Rough figures, taken from calculations and perturbed at random

Formula & Space group & System & Functional & Remark & Result \\
\hline
2H-WSe2 & P63/mmc & Ta on W's site next to a vacancy of W & approximate HSE06 & - & ε(−1/−2) − E$_{v}$ 1.02 eV \\
monoclinic HfO2 & P21/c & Al on Hf's site next to Y on Hf's site & approximate HSE06 & the host may rearrange around Al_Hf–Y_Hf(0) & binding energy E$_{b}$ (energy cost of separating the pair) for neutral defects 1.31 eV \\
bixbyite In$_{2}$O$_{3}$ & - & W-C pair (W$_\text{In}$–C$_\text{O}$) & approximate HSE06 & a level of C_O–W_In may be missing & binding energy E$_{b}$ (energy cost of separating the pair) for C$_\text{O}^{+2}$ + W$_\text{In}^{+3}$ + 2 e⁻ ⇌ (C$_\text{O}$–W$_\text{In}$)$^{+3}$ 0.98 eV \\
4H-SiC & - & Si-C pair (Si$_\text{C}$–C$_\text{Si}$) & approximate HSE06 & - & binding energy E$_{b}$ (energy cost of separating the pair) for neutral defects 2.13 eV \\
β-Ga$_{2}$O$_{3}$ & C2/m, #12 & diffusion of interstitial Mn, 2+ charge state, unpaired electrons: 5 & approximate r2SCAN & - & migration barrier along [0 1 0] 0.47 eV \\
ZrN & Fm-3m & C migration by the interstitial mechanism, rock-salt & approximate r2SCAN & - & 3D migration barrier 2.49 eV \\
wurtzite ZnO & P6$_{3}$mc, #186 & N–vacancy pair moving on the O sublattice, 1+ charge state & approximate r2SCAN & - & migration energy for two-dimensional diffusion in the (0 0 1) plane 1.11 eV \\
SnO & P4/nmm & Ar migration by the interstitial mechanism, tetragonal, charge 0 & approximate r2SCAN & The lowest form's or the saddle's largest moves, in the smaller cell and then in HSE06, add up to over 0.8 Å, so HSE06's value is less sure & migration energy for two-dimensional diffusion in the (0 0 1) plane 0.12 eV \\
diamond-cubic C & Fd$\bar{3}$m, #227 & diffusion of interstitial Sn, neutral charge state, unpaired electrons: 2 & approximate r2SCAN & If the spin changes on the way, to 0 unpaired electrons, the barrier in r2SCAN could be as low as 5.76 eV; If the spin changes on the way, to 0 unpaired electrons, the barrier in HSE06 could be as low as 5.79 eV; In r2SCAN, in the smaller cell, this record's own spin lies at only 5.92 eV at the highest saddle of the path with 0 unpaired electrons & 3D migration barrier 6.64 eV \\
hexagonal BN & - & Si dopant on a B site (Si$_\text{B}$) & approximate HSE06 & - & ε(0/−1) − E$_{v}$ 4.7 eV \\
monoclinic ZrO$_{2}$ & P2$_{1}$/c, #14 & Ge-Al pair (Ge$_\text{Zr}$–Al$_\text{Zr}$) & approximate HSE06 & - & binding energy E$_{b}$ (energy cost of separating the pair) for n-type limit, E$_{F}$ = E$_{c}$ 0.25 eV \\
α-Al2O3 & R-3c & La on Al's site next to La on Al's site & approximate HSE06 & - & binding energy E$_{b}$ (energy cost of separating the pair) for La$_\text{Al}^{0}$ + La$_\text{Al}^{0}$ ⇌ (La$_\text{Al}$–La$_\text{Al}$)$^{0}$ 0.83 eV \\
Si$_{2}$N$_{2}$O & Cmc2$_{1}$, #36 & H-C pair (H$_\text{i}$–C$_\text{N}$) & approximate HSE06 & C_N–H_i(-2) is lower with its parts further apart & binding energy E$_{b}$ (energy cost of separating the pair) for C$_\text{N}^{-1}$ + H$_\text{i}^{-1}$ ⇌ (C$_\text{N}$–H$_\text{i}$)$^{-2}$ -0.6 eV \\
zinc-blende SiGe & F-43m & P on Si's site next to a vacancy of Si, an ordered alloy & approximate HSE06 & P_Si–v_Si(+1) can rearrange into a lower defect; P_Si–v_Si can rearrange into a lower defect & ε(+1/0) − E$_{v}$ 0.06 eV \\
InGaZnO4 & P2/m & Mg on Zn's site next to interstitial O, an ordered alloy & approximate HSE06 & - & ε(+2/+1) − E$_{v}$ 0.16 eV \\
α-GaN & - & H-P pair (H$_\text{i}$–P$_\text{N}$) & approximate HSE06 & - & ε(+1/−1) − E$_{v}$ 2.71 eV \\